This document contains no calculations or measurements, only machine-learned estimates of what each named method would give. Some random noise has been added.

Turning to a V_Ge-S_O pair in rutile GeO2, the ML-estimated HSE complex binding energy (positive means attraction) for neutral defects amounts to 6.71 eV.
The ML-estimated HSE result for the binding energy of the complex (positive if bound) for neutral pair from neutral constituents of a vacant Al site adjacent to a P-on-Al substitution in theta-aluminum(III) oxide is 6.5 eV.
ML-estimated HSE | the boron–vacancy complex (B<sub>Hf</sub>–V<sub>O</sub>) in ferroelectric orthorhombic HfO<sub>2</sub> | E<sub>b</sub> (isolated defects minus complex) for neutral pair from neutral constituents | 3.8 eV
Based on ML-estimated HSE, the binding energy (positive if they attract) (between neutral defects) for Se substituting for O next to Sc substituting for Si in alpha-quartz silica is estimated at 0.8 eV.
For the complex formed by Mo at the Ga position and Bi at the Ga position in GaSb (gallium antimonide), ML-estimated HSE gives the binding energy (positive if they attract) (between neutral defects) as about 0.72 eV.
Property: binding energy (positive if they attract) (between neutral defects); system: a complex of a substitutional fluorine impurity at the phosphorus site and a substitutional selenium impurity at the phosphorus site in zinc-blende InP; ML-estimated HSE value: 0.6 eV.
[ML-estimated HSE] The binding energy (positive if they attract) (between neutral defects) for a complex of platinum replacing aluminum and beryllium replacing aluminum in alpha-Al₂O₃ is 1.51 eV.
With exchange and correlation described by ML-estimated HSE, the pairing energy (isolated neutral defects minus neutral pair, positive if bound) for a single B atom replacing Te in the first coordination shell of the H adatom in MoTe$_{2}$ monolayer is about 1.5 eV.
Our ML-estimated HSE estimate of the binding energy (positive if they attract) (between neutral defects) for the As_N–Nb_i complex in sinoite (Si2N2O) is 0.8 eV.
If you need the pair binding energy (positive = bound) for neutral defects for Ru$_{\mathrm{Ti}}$–Sb$_{\mathrm{Ti}}$ in rutile TiO$_2$ (#136), ML-estimated HSE gives 2.6 eV.
Estimated E_bind (neutral pair from neutral constituents, positive if bound) for a defect pair of N at the O position and interstitial Au (N_O–Au_i) in anatase titanium dioxide (ML-estimated HSE): about 1.0 eV.
The ML-estimated HSE value of the binding energy (positive if they attract) (between neutral defects) for C on O's site next to Fe on Ti's site in rutile TiO2 (P42/mnm) is about 1.99 eV.
System: the Sr-Ti pair (Sr_Ti–Tiᵢ) in anatase titanium dioxide; functional: ML-estimated HSE; E_bind (neutral defects, energy released on pairing): 4.64 eV.
Our ML-estimated HSE estimate of the complex binding energy (positive if bound) for neutral defects for the O-Pt pair (O_i–Pt_i) in MgO is 3.7 eV.
The ML-estimated HSE prediction for the E<sub>bind</sub> for neutral pair from neutral constituents (> 0 is attractive) of Ag on Ca's site next to interstitial Au in CaF2 (Fm-3m) is about 2.2 eV.
For a system consisting of the zinc–arsenic complex (Zn$_{\mathrm{Si}}$–As$_{\mathrm{C}}$) in 4H-SiC (No. 186), the ML-estimated HSE E$_{bind}$ (neutral defects, > 0 is attractive) is 3.20 eV.
Q: What is the ML-estimated HSE Eb for neutral defects (positive means attraction) for a vacancy of P next to O on P's site in zinc-blende InP (F-43m)? A: about 1.0 eV.
